Surrogate-model predictions

We ran estimated r2SCAN+rVV10 on Im-3m Na(110) on Fm-3m Ag(111) and found that its work of separation W_sep is 1.21 J m-2.
We ran estimated r2SCAN+rVV10 on orthorhombic NbB(111)/hexagonal Hf(0001) and found that its work of separation W_sep is 4.8 J m-2.
We ran estimated r2SCAN+rVV10 on tetragonal Ir3Si(110)/orthorhombic TiP2S6(100) (remark: this method failed a lab check: work of separation) and found that its work of separation W_sep is 1.93 J m-2.
We ran estimated r2SCAN+rVV10 on MAX-phase Ti2GaN(0001)/cubic Nb3Sn(111) and found that its work of separation W_sep is 3.85 J m-2.
We ran estimated r2SCAN+rVV10 on tetragonal Y2BiO2(001)/tetragonal YSi2(101) and found that its work of separation W_sep is 2.17 J m-2.
We ran estimated r2SCAN+rVV10 on wolframite InNbO4(010)/ε-ZnO2H2(101) and found that its work of separation W_sep is 0.96 J m-2.
We ran estimated r2SCAN+rVV10 on orthorhombic Ru5Si3(100)/tetragonal SnF4(001) (remark: this method failed a lab check: work of separation) and found that its work of separation W_sep is 0.97 J m-2.
When orthorhombic ScAlN2(100) [wurtzite (11-20)]/α-BiTaO4(010) is calculated with estimated r2SCAN+rVV10, the work of separation W_sep is 1.62 J m-2.
We ran estimated r2SCAN+rVV10 on hexagonal WC(10-10)/WC-type ZrTe(10-11) and found that its work of separation W_sep is 3.38 J m-2.
We ran estimated r2SCAN+rVV10 on β-Mo2N(001)/orthorhombic NiSi(111) and found that its work of separation W_sep is 3.34 J m-2.
We ran estimated r2SCAN+rVV10 on orthorhombic FeB(110)/orthorhombic Sr2SnS4(100) (remark: this method failed a lab check: work of separation) and found that its work of separation W_sep is 0.69 J m-2.
We ran estimated r2SCAN+rVV10 on zinc-blende ZnTe(110)/hexagonal BeO(11-20) and found that its work of separation W_sep is 0.22 J m-2.
We ran estimated r2SCAN+rVV10 on rock-salt LiF(100)/orthorhombic Sb2Se3(100) and found that its work of separation W_sep is 0.19 J m-2.
When cubic GaP(110)/tetragonal ZnSiAs2(110) is calculated with estimated r2SCAN+rVV10, the work of separation W_sep is 1.94 J m-2.
When fcc Al(111)/trigonal GaAsO4(01-12) is calculated with estimated r2SCAN+rVV10 (remark: this method failed a lab check: work of separation), the work of separation W_sep is 1.6 J m-2.
We ran estimated r2SCAN+rVV10 on Pbcn W2C(010) on P63/mmc Ti3SiC2(0001) and found that its work of separation W_sep is 5.09 J m-2.
When hexagonal ScB2(11-20)/M'-GdTaO4(001) is calculated with estimated r2SCAN+rVV10 (remark: this method failed a lab check: work of separation), the work of separation W_sep is 1.92 J m-2.
We ran estimated r2SCAN+rVV10 on the Zr(0001)/delafossite-structured PdCoO2(01−12) interface (remark: this method has passed no lab check, and failed one on pairs that react) and found that its work of separation W_sep is 4.18 J m-2.
We ran estimated r2SCAN+rVV10 on Chevrel-phase Mo3Te4(10-11)/cubic Mo3Ge(110) and found that its work of separation W_sep is 2.59 J m-2.
We ran estimated r2SCAN+rVV10 on hexagonal TaSi2(0001)/cubic AcH2(110) and found that its work of separation W_sep is 1.93 J m-2.
When Heusler Co2MnGe(111)/antifluorite Na2O(111) is calculated with estimated r2SCAN+rVV10 (remark: this method failed a lab check: work of separation), the work of separation W_sep is 1.9 J m-2.
When orthorhombic BiTi8O7(010)/hexagonal Si3N4(10-10) is calculated with estimated r2SCAN+rVV10 (remark: this method failed a lab check: work of separation), the work of separation W_sep is 2.68 J m-2.
We ran estimated r2SCAN+rVV10 on Pm-3n Mo3Ge(100) on I4/mmm Ba2HfS4(001) (remark: this method failed a lab check: work of separation) and found that its work of separation W_sep is 1.62 J m-2.
We ran estimated r2SCAN+rVV10 on tetragonal MoSi2(101)/hexagonal NiAs(10-10) and found that its work of separation W_sep is 2.17 J m-2.